BaGaAlTe4 [P4/nbm], In_Ga, in the growth limit that most favours this defect
functional: ML-r²SCAN+rVV10 with HSE06 band edges
remark: further charges may be stable
midgap formation energy: 0.00 eV

WMoSe2S2 [P-6m2], H_i, in the growth limit that most favours this defect
functional: ML-r²SCAN+rVV10 with HSE06 band edges
remark: further charges may be stable
midgap formation energy: 1.35 eV

PbOSe [P213], As on Se's site
functional: an ML model of the study of a defect (r²SCAN, against HSE06's band edges, with one trapped carrier's self-interaction removed)
remark: further charges may be stable
E_form (mid-gap Fermi level, growth conditions favoring the defect): 0.92 eV

InPS4 [I-4], F_S, in the growth limit that most favours this defect
functional: ML-r²SCAN with HSE06 band edges
remark: further charges may be stable
midgap formation energy: 1.23 eV

SrAs2O6 [C2/c], V_O, in the growth limit that most favours this defect
functional: ML-r²SCAN with HSE06 band edges
remark: further charges may be stable
midgap formation energy: 1.06 eV

SnGeTe2 [Pm], In on Sn's site
functional: an ML model of the study of a defect (r²SCAN+rVV10, against HSE06's band edges)
remark: further charges may be stable
E_form (mid-gap Fermi level, growth conditions favoring the defect): 0.10 eV

Au2Al2SeS3 [C2], V_S, in the growth limit that most favours this defect
functional: ML-r²SCAN+rVV10 with HSE06 band edges
remark: further charges may be stable
midgap formation energy: 2.00 eV

K3LiSi4 [Pnma], O_i, in the growth limit that most favours this defect
functional: ML-r²SCAN with HSE06 band edges
remark: further charges may be stable
midgap formation energy: 1.46 eV

Ga2AsBr3 [I-42d], Si_As
functional: an ML model of the study of a defect (r²SCAN, against HSE06's band edges, with one trapped carrier's self-interaction removed)
remark: further charges may be stable
E_form (mid-gap Fermi level, growth conditions favoring the defect): 0.91 eV

FeSi4As4 [P1], Ge on As's site, in the growth that favours it most
functional: ML-r²SCAN with HSE06 band edges
remark: further charges may be stable
midgap formation energy: 0.85 eV

Ga4SnS7 [Pc], N_S, in the growth limit that most favours this defect
functional: ML-r²SCAN with HSE06 band edges
remark: further charges may be stable
midgap formation energy: 1.39 eV

Y3AgSiSe7 [P63], Ag_Si, in the growth limit that most favours this defect
functional: ML-r²SCAN with HSE06 band edges
remark: further charges may be stable
midgap formation energy: 1.43 eV

AgNiAlS3 [P212121], V_Ni, in the growth limit that most favours this defect
functional: ML-r²SCAN with HSE06 band edges
remark: further charges may be stable
midgap formation energy: 1.04 eV

strontium metasilicate [C2/c], Ge_i
functional: an ML model of the study of a defect (r²SCAN, against HSE06's band edges)
remark: further charges may be stable
E_form (mid-gap Fermi level, growth conditions favoring the defect): 2.76 eV

In2GaTe3 [Cc], B_i
functional: an ML model of the study of a defect (r²SCAN+rVV10, against HSE06's band edges)
remark: further charges may be stable
E_form (mid-gap Fermi level, growth conditions favoring the defect): 3.08 eV

Ca4SrO5 [I4/m], interstitial N, in the growth that favours it most
functional: ML-r²SCAN with HSE06 band edges
remark: further charges may be stable
midgap formation energy: 4.58 eV